Estimates, from a fitted model

For each compound: ML-estimated high-frequency dielectric constant; ML-estimated highest optical mode frequency [cm⁻¹]; ML-estimated θ_D [K]
Fm-3m Mg0.96Fe0.04O is 3.02, 467, 910
Ag2TiGeO5 is 4.46, 863, 320
BaSm2O4 is 4.14, 562, 360
Sb1.99Ga0.01Pt is 32.8, 202, 290
Rb3Er2Br9 is 3.01, 200, 130
EuH3 is 6.8, 1495, 330
Ge2Y2Te4Se is 15.9, 207, 210
NaAgC2O4 is 2.90, 1667, 280
ZrVO5 is 3.81, 1002, 410
AgGaSn2O2Se4 is 6.3, 646, 180
F-43m Zn0.8Cu0.2S is 5.4, 325, 320
Zr0.89Cd0.11O2 is 4.59, 741, 520
P3121 PAuO4 is 3.46, 1111, 240
BaSm2Al2O7 is 3.98, 730, 530
Li0.9Rb0.1F is 1.89, 400, 560
Ca7BiO12 is 3.63, 656, 450
Ca2BaO4 is 3.57, 634, 400
Y3NiIn0.7Ga0.3S7 is 6.2, 416, 310
LiNbGeS5 is 7.1, 492, 290
TaF4 is 2.69, 620, 290
FeCu3Ti4O12 is 6.3, 746, 570
In3ScO6 is 3.97, 653, 460
Al0.86In0.14N is 4.42, 803, 780
ZnS0.27Te0.73 is 6.8, 297, 240